Estimates, from a fitted model

# ML-estimated refractive index
CdHF = 1.8
Sr3YAg18PO16 = 2.4
BPH5CO7 = 1.5
Sm3Cr2Ga3Sb2O17 = 2.0
Eu3P3I2O17 = 1.8
Na5Sc3F14 = 1.4
NiHfF6 [R-3] = 1.4
Sr4SF6 = 1.6